{"compound": "Ba2OTe", "space_group": "Cmcm, #63", "method": "ML-r²SCAN + SOC", "coefficient α of the SOC-induced valence-band spin splitting [eV Å]": 0.0000}
{"compound": "AsRhS", "space_group": "P213, #198", "method": "ML-r²SCAN", "maximum effective transverse piezoelectric stress constant of a clamped thin film [C/m²]": 0.152}
{"compound": "YAl3(BO3)4 (YAB)", "space_group": "R32, #155", "method": "ML-r²SCAN", "estimated a_V (lowest direct gap) [eV]": -2.89}
{"compound": "Ca2SeF2", "space_group": "I4/mmm, #139", "system": "F vacancy", "method": "ML-r²SCAN with HSE06 band edges", "remark": "further charges may be stable", "(0/-1) level's depth below the conduction band minimum [eV]": 0.39}
{"compound": "Sr2CuAuAs2", "space_group": "P-6m2, #187", "method": "ML-r²SCAN", "real part of the relative permittivity at 633 nm": 18.3}
{"compound": "AgAlO2", "space_group": "Pna21", "system": "Sn on Al's site", "method": "ML-DD-RSH-CAM", "remark": "further charges may be stable", "(+1/0) level's depth below the conduction band minimum [eV]": 0.35}
{"compound": "non-crystalline Si0.59La0.29P0.12O1.91", "method": "ML-r²SCAN with HSE06's shift", "remark": "a learned potential made the glass; this method failed a lab check", "n(633 nm)": 1.663}
{"compound": "Hf4WAl2Si", "space_group": "I4/mcm, #140", "method": "ML-r²SCAN", "ε″ (interband, 1.5 eV)": 24.3}
{"compound": "Mg6GeO8", "space_group": "Fm-3m, #225", "system": "at 300 K", "method": "ML-r²SCAN+U", "phonon thermal conductivity (κ_ph) [W/m-K]": 15.1}
{"compound": "Na3Cd2Cl7", "space_group": "Cmc21", "method": "ML-HSE", "estimated minimum vertical band gap in the presence of SOC [eV]": 4.73}
{"compound": "Sn6SbTe3Se2", "space_group": "C2/m, #12", "method": "ML-r²SCAN+rVV10", "σ_abs/V for a small spherical nanoparticle in water at λ = 400–700 nm [μm²/μm³]": 8.53}
{"compound": "Sr2Zn5In6Ga2", "space_group": "R-3, #148", "method": "ML-r²SCAN", "optical reflectivity R at 450 nm [%]": 75.5}
{"compound": "Cs2MnGaO6", "space_group": "P1, #1", "method": "ML-r²SCAN", "magnetic moment per atom [μ_B/atom]": 0.001}
{"compound": "ErNiMnGe2", "space_group": "I-4m2", "method": "ML-r²SCAN", "interband ε_2 averaged over 800–2500 nm": 24.1}
{"compound": "NaRb3Au6S5", "space_group": "P31m, #157", "method": "ML-r²SCAN+rVV10", "effective mass of holes in the c direction [m0]": 3.8}
{"compound": "La2RhPtSi2", "space_group": "Pmc21, #26", "method": "ML-r²SCAN", "shear wave velocity [km/s]": 2.08}